Crystal & Space group & Theory & Unscreened plasma energy of free electrons [eV] \\
\hline
Sr7Ca2Fe28Au15 & #15 & ML-r2SCAN & 2.58 \\
Al5Zn5Si2Rh12 & #38 & ML-r2SCAN & 4.18 \\
Nb5Mo4Rh & #123 & ML-r2SCAN & 5.00 \\
ScAu3Zn2 & P-3m1 & ML-r2SCAN & 5.59 \\
La5GaCoSn7Pt3 & #187 & ML-r2SCAN & 2.37 \\
HfAuCu4 & #216 & ML-r2SCAN & 4.34 \\
Mg2Cd3Ga3Cu5Pd6 & #59 & ML-r2SCAN & 6.03 \\
SrIr(BO3)2 & #148 & ML-r2SCAN & 1.01 \\
ScYCuAg & #99 & ML-r2SCAN & 4.62 \\
Y6NbVCO2 & C2/m & ML-r2SCAN & 1.71 \\
CrNiCo2 & #123 & ML-r2SCAN & 4.47 \\
YZr7Ir7PdPt7Rh & Cm & ML-r2SCAN & 3.51 \\
BaCo4Sb12 & #97 & ML-r2SCAN & 1.92 \\
Sr2SbAs2 & #127 & ML-r2SCAN+rVV10 & 2.95 \\
Ba3Pd2Sn4 & Pmmn & ML-r2SCAN & 2.69 \\
La4Pd2Ag5 & #10 & ML-r2SCAN & 3.16 \\